Surrogate-model predictions

Task: estimate the ML-r2SCAN+rVV10 result for Sm2O2Se(01-11) (P-3m1) on Li2CeP2(10-11) (P-3m1).
Answer: separation work 0.89 J/m²

Task: estimate the ML-r2SCAN+rVV10 result for Pt6Si5(001) (P2_1/m) on NbO2(100) (I4_1/a) (remark: this method failed a lab check: work of separation).
Answer: separation work 1.61 J/m²

Task: estimate the ML-r2SCAN+rVV10 result for Ti2InN(0001) (P6_3/mmc) on V3Sb(111) (Pm-3n).
Answer: separation work 4.17 J/m²

Task: estimate the ML-r2SCAN+rVV10 result for Mo3B2(110) (P4/mbm) on Ag(110) (Fm-3m).
Answer: separation work 2.85 J/m²

Task: estimate the ML-r2SCAN+rVV10 result for Pt(111) on N-ended Ta2N(11−21) (ε-Fe2N structure) (remark: this method has passed no lab check, and failed one on pairs that react).
Answer: ideal work of separation (W_sep) 3.11 J/m²

Task: estimate the ML-r2SCAN+rVV10 result for P-6m2 WN(10-10) on Cmc21 K2S3(010) (remark: this method failed a lab check: work of separation).
Answer: separation work 0.62 J/m²

Task: estimate the ML-r2SCAN+rVV10 result for GeS(001) (Pnma) on K2PdCl4(201) (P4/mmm).
Answer: separation work 0.36 J/m²

Task: estimate the ML-r2SCAN+rVV10 result for a film of Bi(0001) on C54-structured TiSi2(111) (remark: this method has passed no lab check, and failed one on pairs that react).
Answer: ideal work of separation (W_sep) 0.62 J/m²

Task: estimate the ML-r2SCAN+rVV10 result for ThRh3(110) (Pm-3m) on Cu2O(110) (Pn-3m) (remark: this method failed a lab check: work of separation).
Answer: separation work 3.1 J/m²

Task: estimate the ML-r2SCAN+rVV10 result for InTe(110) (Fm-3m) on FeRh(110) (Pm-3m).
Answer: separation work 2.02 J/m²

Q: What does ML-r2SCAN+rVV10 give for LaSb(100) (Fm-3m) on RuSb2(101) (Pnnm) (remark: this method failed a lab check: work of separation)?
A: The separation work is 1.6 J/m².

Task: estimate the ML-r2SCAN+rVV10 result for P-6m2 WC(10-11) on P4/mmm TiAlN2(110) [rock salt (100)].
Answer: separation work 2.55 J/m²

Task: estimate the ML-r2SCAN+rVV10 result for Ta(110) (Im-3m) on La2O3(0001) (P-3m1) (remark: this method failed a lab check: work of separation).
Answer: separation work 1.7 J/m²

Q: What does ML-r2SCAN+rVV10 give for CuAlTe2(001) (I-42d) on SrCuAs(10-10) (P6_3/mmc)?
A: The separation work is 1.21 J/m².

Q: What does ML-r2SCAN+rVV10 give for P4/mmm NbIr(101) on R-3c CaCO3(10-14) (remark: this method failed a lab check: work of separation)?
A: The separation work is 1.13 J/m².

Q: What does ML-r2SCAN+rVV10 give for TaMoN(001) (P4/nmm) on Ir4Si5(001) (P2_1/m)?
A: The separation work is 1.88 J/m².

Task: estimate the ML-r2SCAN+rVV10 result for Mg(0001) (P6_3/mmc) on MnAl(001) (P4/mmm).
Answer: separation work 2.18 J/m²

Task: estimate the ML-r2SCAN+rVV10 result for Pnma YF3(010) on Pm-3m SrTiO3(110).
Answer: separation work 1.43 J/m²

Task: estimate the ML-r2SCAN+rVV10 result for a film of Al(111) on N-terminated Ta2N(−12−11) (remark: this method has passed no lab check, and failed one on pairs that react).
Answer: ideal work of separation (W_sep) 2.61 J/m²

Q: What does ML-r2SCAN+rVV10 give for V3B2(201) (P4/mbm) on MgAl2O4(110) (Fd-3m) (remark: this method failed a lab check: work of separation)?
A: The separation work is 2.29 J/m².

Q: What does ML-r2SCAN+rVV10 give for PdCu3(111) (Pm-3m) on TiRe(111) (Pm-3m)?
A: The separation work is 3.93 J/m².

Task: estimate the ML-r2SCAN+rVV10 result for NdCd(111) (Pm-3m) on YNiBi(100) (F-43m) (remark: this method failed a lab check: work of separation).
Answer: separation work 2.09 J/m²

Q: What does ML-r2SCAN+rVV10 give for Pt2Si(112) (I4/mmm) on NbP(101) (I4_1md)?
A: The separation work is 2.84 J/m².

Q: What does ML-r2SCAN+rVV10 give for Mo5Ge3(110) (I4/mcm) on NiSi(001) (Pnma)?
A: The separation work is 3.49 J/m².